- orthorhombic Nb$_5$B$_6$(010) deposited on cubic SiGe(110), fit 2: ML-r2SCAN+rVV10 (remark: this method failed a lab check) work of separation 3.8 J/m²
- P63/mmc YSF(10-10) on Pna21 ZnGeN2(010): ML-r2SCAN+rVV10 (remark: this method failed a lab check) work of separation 1.0 J/m²
- rhombohedral Bi$_2$Se$_3$(0001) deposited on tetragonal Ti$_5$Te$_4$(110): ML-r2SCAN+rVV10 (remark: this method failed a lab check) work of separation 0.5 J/m²
- cubic MnSe(100) deposited on tetragonal HfO$_2$(100), fit 2: ML-r2SCAN+rVV10 (remark: this method failed a lab check) work of separation 1.1 J/m²
- hexagonal YB$_2$(10$\bar{1}$1) deposited on cubic BeS(110): ML-r2SCAN+rVV10 (remark: this method failed a lab check) work of separation 1.2 J/m²
- cubic InP(100) deposited on cubic Fe(100): ML-r2SCAN+rVV10 (remark: this method failed a lab check) work of separation 3.0 J/m²
- Pm-3m TmAu(110) on I-42d CuAlTe2(110): ML-r2SCAN+rVV10 (remark: this method failed a lab check) work of separation 1.5 J/m²
- Fm-3m Pd(111) on P21/c Ba2TiO4(001): ML-r2SCAN+rVV10 (remark: this method failed a lab check) work of separation 0.9 J/m²